Estimated by a model fitted to DFT

| compound | symmetry | system | functional | remark | result |
|---|---|---|---|---|---|
| germanium | - | nearest-neighbour pair of an interstitial Li atom and the S-on-Ge substitution | ML-predicted HSE06 | shallow levels aren't counted | transition level above valence band (+1/-1) 0.73 eV |
| zinc-blende GaAs | - | Cu_Ga substitutional defect immediately neighbouring an extra Ni atom between lattice sites | surrogate HSE06 | shallow levels aren't counted | transition level for 0/-1 relative to the VBM 0.7 eV |
| bixbyite In2O3 | - | Ta on In's site next to Zn on In's site | ML-estimated HSE06 | - | pair binding energy at total charge +1 0.99 eV |
| monoclinic HfO2 | P21/c | nearest-neighbour configuration of a single O vacancy and Be occupying one Hf site | ML-estimated HSE06 | shallow levels aren't counted | transition level above valence band (-1/-2) 5.04 eV |
| HfZrO4 | Pc | nearest-neighbor pair of a Hf vacancy and a Te_O substitution, an ordered alloy | ML-HSE06 | - | fixed-charge binding energy for Te_O(+2) + v_Hf(0) → Te_O–v_Hf(+2) 6.61 eV |
| wurtzite GaN | - | Lu atom occupying a Ga site beside Ba on the Ga site | ML-estimated HSE06 | shallow levels aren't counted | ε(+1/0) above the valence band maximum 0.63 eV |
| α-Al2O3 | - | complex of a Zn_Al substitution and a Fe atom at an interstitial site | ML-HSE06 | - | E_B (neutral) 4.76 eV |
| diamond cubic Si | - | Fe_Si-Si_i complex | estimated HSE06 | shallow levels aren't counted | 0/-1 level, VBM-referenced 1.13 eV |
| 4H-SiC | - | substitutional aluminum on the silicon sublattice next to a Na_i interstitial | ML-predicted HSE06 | - | binding energy at E_F = the conduction band's bottom 0.63 eV |
| α-quartz SiO2 | - | Cu atom at an interstitial site beside substitutional F on the O sublattice | estimated HSE06 | - | binding energy associated with F_O(-1) + Cu_i(-1) → F_O–Cu_i(-2) 0.07 eV |
| A-type La2O3 | - | one Li atom in place of a host La atom in the first coordination shell of a single Ga atom replacing La | ML-predicted HSE06 | - | defect-pair binding energy for Ga_La(0) + Li_La(-2) → Ga_La–Li_La(-2) 0.28 eV |
| wurtzite ZnO | - | one Cl atom in place of a host O atom as a nearest neighbour of C substituting for Zn | estimated HSE06 | shallow levels aren't counted | +3/+1 level, VBM-referenced 1.48 eV |
| β-Si3N4 | - | nearest-neighbor pair of titanium substituting for silicon and a Nb_Si substitution | estimated HSE06 | shallow levels aren't counted | E(-2/-3) − E_VBM 5.63 eV |
| ZnTe | F-43m | migration of interstitial Si, zinc-blende, charge +4 | estimated r2SCAN | - | diffusion barrier 1.35 eV |
| 2H-WSe2 | P63/mmc | Re on W's site next to interstitial Be | ML-predicted HSE06 | shallow levels aren't counted | transition level above valence band (+1/0) 1.37 eV |
| litharge-type SnO | - | 1NN complex of S at a site normally held by O with the Si-on-Sn substitution | ML-estimated HSE06 | shallow levels aren't counted | thermodynamic charge transition level (+1/0) from the valence band 0.1 eV |
| β-Ga2O3 | C2/m | Mo on the Ga site beside Mo in place of one Ga atom | estimated HSE06 | - | binding energy (positive if they attract) (between neutral defects) 0.19 eV |
| tetragonal SrTiO3 | - | Ca on Sr's site next to Zn on Sr's site | ML-HSE06 | - | binding energy, neutral complex from neutral partners -0.07 eV |
| HfSiO4 | I41/amd | B in place of one Si atom paired with In substituting for Hf | estimated HSE06 | - | binding energy with the Fermi level at the conduction band's bottom -0.28 eV |
| monoclinic ZrO2 | P21/c | extra, interstitial Li atom paired with interstitial Mn | ML-predicted HSE06 | - | binding energy (Fermi level at mid-gap) -0.09 eV |
| MgO | Fm-3m | migration of interstitial B, rock-salt, charge +1 | surrogate r2SCAN | - | kinetic barrier to long-range diffusion 2.03 eV |
| C | Fd-3m | P on C's site next to interstitial Be | surrogate HSE06 | - | binding energy (positive if they attract) (between neutral defects) 0.84 eV |
| bixbyite Y2O3 | - | interstitial oxygen beside an extra, interstitial cobalt atom | surrogate HSE06 | shallow levels aren't counted | ε(+3/+2) − E_V 0.91 eV |
| SnO2 | - | Re substituting Sn and migrating via a Sn vacancy carrying total charge -1, rutile | ML-estimated HSE06 | - | migration enthalpy 3.92 eV |